A fitted model's guesses for possibly hypothetical materials (not simulated directly).

compound, symmetry, theory, predicted energy band gap [eV]
C7H6CuIAs4, C2, ML-HSE, 2.18